Crystal, Symmetry, Case, Method, Remark, Result
amorphous Se₅₈Ge₂₇Sb₁₅, -, -, ML-r2SCAN with HSE06's shift, a learned potential made the glass; this method failed a lab check, estimated Tauc gap 1.29 eV
Li2CoPtRhO6, Fmm2, -, ML-hybrid DFT (HSE06), -, estimated band gap 2.08 eV
Mg₂CdZnTe₄(102), I4̄2m, -, ML-r2SCAN+rVV10, -, ionization potential 5.77 eV
Cd₃BeS₄, P4̄3m, "Li on the Cd site (LiCd), growth conditions most conducive to defect formation", ML-r2SCAN with HSE06 band edges, further charges may be stable, formation energy with Fermi level in mid gap 0.10 eV